Approximate values: calculated results with some random noise added.

Note that the approximate r²SCAN (Ansatz, on VASP's structure, k points: 4) shift of the electron barrier for P substituting for Si on the film side of the interface between Si and amorphous Ti0.50Si0.50 (sample 8, site 2, coordinated by 2 Ti and 4 Si) is about -0.02 eV.
What does approximate HSE06 + SOC give for the shift of the electron barrier of P for Si in plane 5 (site 1, with 4 Si as neighbours) at a contact of amorphous Ti0.50Si0.50 on Si, sample 3? about -0.6 eV.
At the approximate r²SCAN (VASP, relaxed, k points: 4) level, the shift of the electron barrier for silicon contacted by amorphous Ti0.50Si0.50 (sample 1) with B in place of Si at site 1 of plane 4 (4 neighboring Si atoms) is about 0.63 eV.
The approximate r²SCAN (Ansatz, unrelaxed) prediction for the shift of the electron barrier of substitutional P on Si site 2 (1 Zr and 4 Si neighbors) in layer 2 of the a-Zr0.50Si0.50/Si interface (sample 2) is about -0.2 eV.
Next is Ga for Ge in plane 3 (site 1, with 4 Ge as neighbours) at a contact of amorphous Ti0.50Ge0.50 on Ge, sample 2, where approximate r²SCAN (VASP, relaxed) puts the shift of the electron barrier at 0.30 eV.
The value we adopt for the approximate r²SCAN (Ansatz, on VASP's structure) shift of the electron barrier of silicon contacted by amorphous Ti0.33Si0.67 (sample 2) with In in place of Si at site 1 of plane 3 (4 neighboring Si atoms) is about 0.17 eV.
With exchange and correlation described by approximate r²SCAN (VASP, relaxed), the shift of the electron barrier for carbon replacing silicon at site 2, surrounded by 2 Ti, 1 Ge and 2 Si, in an amorphous Ti0.33(Si,Ge)0.67 film contacting Si0.5Ge0.5 (sample 2) is -0.04 eV.
At the approximate r²SCAN (Ansatz, on VASP's structure, k points: 4) level, the shift of the electron barrier for substitutional S on Si site 2 (2 Ti and 3 Si neighbors) in layer 1 of the a-Ti0.50Si0.50/Si interface (sample 13) is -0.1 eV.
If approximate HSE06 + SOC is used for C for Ge in the film (site 17, with 5 Ti, 1 Ge and 3 Si as neighbours) at a contact of amorphous Ti0.50(Si,Ge)0.50 on Si0.5Ge0.5, wide sample 3, the resulting shift of the electron barrier is 0.03 eV.
Estimated shift of the electron barrier for C substituting for Si on the film side of the interface between Si and amorphous Ti0.33Si0.67 (sample 4, site 13, coordinated by 5 Ti and 4 Si) (approximate r²SCAN (VASP, relaxed)): -0.1 eV.
The predicted shift of the electron barrier for silicon contacted by amorphous Ti0.33Si0.67 (sample 4) with Sb in place of Si at site 1 of plane 3 (4 neighboring Si atoms), using approximate HSE06 + SOC, is about -0.79 eV.
